Approximate values from a learned model for known or invented materials (not first-principles results)

[ML-r2SCAN] Sn3V–a-Al2O3 interface (remark: a learned potential made the glass): work per unit area to separate the interface without relaxation = 0.46 J m⁻²
[ML-r2SCAN] Ti3Sb–a-ZrO2 interface (remark: a learned potential made the glass): work per unit area to separate the interface without relaxation = 2.64 J m⁻²
[ML-r2SCAN] crystalline HfNbC2–a-SiO2 interface (remark: a learned potential made the glass): work per unit area to separate the interface without relaxation = 0.99 J m⁻²
[ML-r2SCAN] Mn3Al–a-Al2O3 interface (remark: a learned potential made the glass): work per unit area to separate the interface without relaxation = 1.63 J m⁻²
[ML-r2SCAN] crystalline V3MoN4 on amorphous SiO2 (remark: a learned potential made the glass): work per unit area to separate the interface without relaxation = 0.69 J m⁻²
[ML-r2SCAN] crystalline Hf3WN4–a-HfSiO4 interface (remark: a learned potential made the glass): work per unit area to separate the interface without relaxation = 0.80 J m⁻²
[ML-r2SCAN] FeIr on amorphous ZrO2 (remark: a learned potential made the glass): work per unit area to separate the interface without relaxation = 2.20 J m⁻²
[ML-r2SCAN] Mg3Si–a-ZrO2 interface (remark: a learned potential made the glass): work per unit area to separate the interface without relaxation = 2.20 J m⁻²